formula  symmetry  case  functional  lattice thermal conductivity κ_pure of isotopically pure material [W/m-K]
Sc₃CoGaS₇  C2/c  T = 300 K  ML-r2SCAN  2.15